NbRuCeO (space group No. 129) was studied in ML-r2SCAN, where its bulk modulus B0 equals 142 GPa.
the junction between LaScO3 and CaSnO3 (substrate: SrGeSe3(001)) was studied in an ML model of a dielectric-dependent hybrid + SOC (remark: this method failed a lab check), where its barrier height for holes going from the first layer to the second layer equals 0.85 eV.
Within ML-r²SCAN+rVV10 with HSE06 band edges, the orthorhombic YF3(101)/rhombohedral RbLuS2(0001) heterojunction is found to have a barrier height for holes going from the film to the substrate of -7.23 eV.
Within ML-r²SCAN+rVV10, RhGaS3 (space group No. 62) is found to have a heat of formation of -0.72 eV/atom.
PrBi2O4I (space group P4/mmm) was studied in ML-HSE06, where its ε_inf equals 5.82.
Within ML-r²SCAN+rVV10, trigonal Te(10-10) deposited on orthorhombic BaCu2Se2(101) (remark: this method failed a lab check) is found to have a work of separation per unit area of 0.57 J m⁻².
Within ML-HSE06 on a learned potential's paths, migration of the Mg interstitial in MgYSrTe2S (space group No. 63) (ion charge: 1, path: the easiest) is found to have an activation energy for migration of 0.54 eV.
Within ML-r²SCAN+rVV10 with HSE06 band edges, the tetragonal Ca4Sb2O(001)/rhombohedral NdAlO3(10-14) heterojunction (remark: 4f levels left out) is found to have a barrier height for holes going from the film to the substrate of 4.06 eV.
Within ML-r²SCAN with hybrid band edges, a Ge channel with an amorphous Ga0.8Ta0.2O1.7 dielectric (remark: a learned potential made the glass; this method failed a lab check) is found to have a ΔEc (insulator minus the semiconductor) of 1.05 eV.
C6H4VF3O2 (space group No. 2) was studied in ML-r²SCAN+rVV10, where its elastic shear modulus equals 7.8 GPa.
Within ML-r²SCAN+U, the (010) surface plane of potassium hexafluorouranate(IV) (space group No. 63) (from the bulk band edges) is found to have an ionization energy of 4.36 eV.
The (100) surface plane of HgAgCl4 (space group No. 14) (from the bulk band edges) was studied in ML-r²SCAN+rVV10, where its ionization energy equals 7.21 eV.